# Estimates from a network trained on simulations for possibly hypothetical materials

When LaNiSn (P1, triclinic) is calculated with ML-DFT-r2SCAN, the plasma frequency is 1.23 eV.
When Ca₃La₁₉Zn₂Pd₃Au₃ (P2/m, monoclinic) is calculated with ML-DFT-r2SCAN, the plasma frequency is 1.72 eV.
When Sc₇Al₇Fe₂Co₇Rh (P4mm, tetragonal) is calculated with ML-DFT-r2SCAN, the plasma frequency is 2.50 eV.
We ran ML-DFT-r2SCAN on Sc₆ZrN₇ (R3̄, rhombohedral) and found that its plasma energy in r2SCAN is 4.04 eV.
We ran ML-DFT-r2SCAN on HfRuRh₂ (P4/mmm, tetragonal) and found that its plasma frequency is 6.44 eV.
We ran ML-DFT-r2SCAN on Mo4FeB3 (I4/mcm) and found that its plasma frequency is 3.03 eV.
When FeCoAl (P4mm, tetragonal) is calculated with ML-DFT-r2SCAN, the plasma frequency is 5.38 eV.
When HfZrCu (I4mm) is calculated with ML-DFT-r2SCAN, the plasma frequency is 3.53 eV.
We ran ML-DFT-r2SCAN on NdY₂Al₃Co₂Ge₅ (Cmcm, orthorhombic) and found that its plasma frequency is 2.64 eV.
We ran ML-DFT-r2SCAN on HfSc₃V₄Ag₇ (P3̄m1, trigonal) and found that its plasma frequency is 2.39 eV.
We ran ML-DFT-r2SCAN on VCr₃B₈ (R3̄m, rhombohedral) and found that its plasma frequency is 2.98 eV.
We ran ML-r²SCAN, from the Fermi surface on LiNi₄Te₈ (C2/m, monoclinic) and found that its mean plasma frequency is 3.00 eV.